## film of Sb3Ru on a-Al2O3
ML-DFT (r2SCAN) results
remark: a learned potential made the glass
work of separation with slabs frozen at the interface geometry: 0.16 J m-2

## Co7NbTa2B5 (space group Pmm2, No. 25)
ML-DFT (r2SCAN) results
modulus of elasticity in shear: 179 GPa